amorphous Ge–P–Te–S (34 at.% Ge, 26 at.% P, 28 at.% Te and 12 at.% S) was studied in ML-r2SCAN+rVV10 (remark: a learned potential made the glass), where its elastic modulus (E) equals 31.1 GPa. Within ML-r2SCAN+rVV10, amorphous Sc91P9 oxide (remark: a learned potential made the glass) is found to have an elastic modulus (E) of 128 GPa. amorphous ZrYTiO<sub>x</sub> (Zr:Y:Ti = 50:47:3) was studied in ML-r2SCAN+rVV10 (remark: a learned potential made the glass), where its elastic modulus (E) equals 128 GPa. amorphous Co66B17La17 was studied in ML-r²SCAN (remark: a learned potential made the glass; the modulus is about 15% above a fully relaxed glass's), where its elastic modulus (E) equals 91 GPa. amorphous Hf–Te (12 at.% Hf and 88 at.% Te) was studied in ML-r2SCAN+rVV10 (remark: a learned potential made the glass), where its elastic modulus (E) equals 21.4 GPa. Within ML-r2SCAN+rVV10, amorphous Si86La14 oxynitride with 18% N (remark: a learned potential made the glass) is found to have an elastic modulus (E) of 89 GPa. Within ML-r2SCAN+rVV10, amorphous InSnPO<sub>x</sub> (In:Sn:P = 49:29:22) (remark: a learned potential made the glass) is found to have an elastic modulus (E) of 95 GPa. amorphous Zr–O (91 at.% Zr and 9 at.% O, density 2.470 g/cm³) was studied in ML-r2SCAN+rVV10 (remark: a learned potential made the glass), where its elastic modulus (E) equals 87 GPa. amorphous Si58N42 oxide was studied in ML-r2SCAN+rVV10 (remark: a learned potential made the glass), where its elastic modulus (E) equals 59 GPa. Within ML-r²SCAN, amorphous Mo43B45Co5Si7 (remark: a learned potential made the glass; the modulus is about 15% above a fully relaxed glass's) is found to have an elastic modulus (E) of 265 GPa. Within ML-r²SCAN, amorphous Fe70P15B15 (remark: a learned potential made the glass; the modulus is about 15% above a fully relaxed glass's) is found to have an elastic modulus (E) of 165 GPa. amorphous Ga–Ge–Sb–Se (4 at.% Ga, 12 at.% Ge, 19 at.% Sb and 65 at.% Se) was studied in ML-r2SCAN+rVV10 (remark: a learned potential made the glass), where its elastic modulus (E) equals 18.0 GPa. amorphous Ag–S (16 at.% Ag and 84 at.% S) was studied in ML-r2SCAN+rVV10 (remark: a learned potential made the glass), where its elastic modulus (E) equals 19.7 GPa. Within ML-r2SCAN+rVV10, amorphous In–Ge–Te (22 at.% In, 37 at.% Ge and 41 at.% Te) (remark: a learned potential made the glass) is found to have an elastic modulus (E) of 35.6 GPa. amorphous GaInSnAlO<sub>x</sub> (Ga:In:Sn:Al = 50:25:13:12) was studied in ML-r2SCAN+rVV10 (remark: a learned potential made the glass), where its elastic modulus (E) equals 120 GPa. amorphous Si47Zn37S16 oxide was studied in ML-r2SCAN+rVV10 (remark: a learned potential made the glass), where its elastic modulus (E) equals 59 GPa. amorphous Si8Se78In14 was studied in ML-r2SCAN+rVV10 (remark: a learned potential made the glass), where its elastic modulus (E) equals 17.8 GPa. Within ML-r²SCAN, Co–W–B glass (80 at.% Co, 3 at.% W and 17 at.% B) (remark: a learned potential made the glass; the modulus is about 15% above a fully relaxed glass's) is found to have an elastic modulus (E) of 177 GPa. amorphous yttrium zirconium magnesium oxide (Zr/(Y+Zr+Mg) = 0.05, Mg/(Y+Zr+Mg) = 0.03) was studied in ML-r2SCAN+rVV10 (remark: a learned potential made the glass), where its elastic modulus (E) equals 113 GPa. Within ML-r2SCAN+rVV10, amorphous W–Al–O (78 at.% W, 17 at.% Al and 5 at.% O, density 2.307 g/cm³) (remark: a learned potential made the glass) is found to have an elastic modulus (E) of 234 GPa. Within ML-r2SCAN+rVV10, amorphous Ge45Sb19Se22Te14 (remark: a learned potential made the glass) is found to have an elastic modulus (E) of 34.9 GPa. Within ML-r2SCAN+rVV10, amorphous Bi58Al22B20 oxide (remark: a learned potential made the glass) is found to have an elastic modulus (E) of 53 GPa. amorphous Hf-Sr-O-N (cation ratio Hf:Sr = 80:20, N/(N+O) = 0.3) was studied in ML-r2SCAN+rVV10 (remark: a learned potential made the glass), where its elastic modulus (E) equals 126 GPa. Within ML-r2SCAN+rVV10, amorphous Ge–Te–Se (26 at.% Ge, 29 at.% Te and 45 at.% Se) (remark: a learned potential made the glass) is found to have an elastic modulus (E) of 16.6 GPa. Within ML-r²SCAN, Al–Y–W glass (48 at.% Al, 38 at.% Y and 14 at.% W) (remark: a learned potential made the glass; the modulus is about 15% above a fully relaxed glass's) is found to have an elastic modulus (E) of 83 GPa. amorphous Ag–Te–Se (6 at.% Ag, 85 at.% Te and 9 at.% Se) was studied in ML-r2SCAN+rVV10 (remark: a learned potential made the glass), where its elastic modulus (E) equals 21.8 GPa. Within ML-r2SCAN+rVV10, amorphous KSiGeO<sub>x</sub> (K:Si:Ge = 49:36:15) (remark: a learned potential made the glass) is found to have an elastic modulus (E) of 34.6 GPa. Within ML-r2SCAN+rVV10, amorphous TiSiNbO<sub>x</sub> (Ti:Si:Nb = 66:26:8) (remark: a learned potential made the glass) is found to have an elastic modulus (E) of 93 GPa. Within ML-r²SCAN, amorphous Ni–N (87 at.% Ni and 13 at.% N) (remark: a learned potential made the glass; the modulus is about 15% above a fully relaxed glass's) is found to have an elastic modulus (E) of 121 GPa. amorphous Ag–Ge–Te (6 at.% Ag, 65 at.% Ge and 29 at.% Te) was studied in ML-r2SCAN+rVV10 (remark: a learned potential made the glass), where its elastic modulus (E) equals 48.5 GPa. Fe–Co–B glass (58 at.% Fe, 22 at.% Co and 20 at.% B) was studied in ML-r²SCAN (remark: a learned potential made the glass; the modulus is about 15% above a fully relaxed glass's), where its elastic modulus (E) equals 178 GPa. amorphous AlSiBaO<sub>x</sub> (Al:Si:Ba = 46:28:26) was studied in ML-r2SCAN+rVV10 (remark: a learned potential made the glass), where its elastic modulus (E) equals 68 GPa.